ML estimates for possibly hypothetical materials

[ML-r2SCAN + SOC] triclinic PH₃SeO₄Cl₆ [#2]: electronic band gap at the r2SCAN+SOC level = 3.35 eV
[ML-r2SCAN + SOC] trigonal NaLi₂LaAs₂ [#164]: electronic band gap at the r2SCAN+SOC level = 0.88 eV